{"compound": "monoclinic Cr1 K1 O8 W2", "space_group": "C2/c", "system": "at 300 K", "method": "ML-r2SCAN+U", "κL (isotopically pure) [W/mK]": 2.90}
{"compound": "DyOSe", "space_group": "Cmce", "system": "temperature: 300", "method": "ML-DFT-r2SCAN", "κL (avg., isotopically pure, 300 K, r2SCAN-BTE) [W/mK]": 3.7}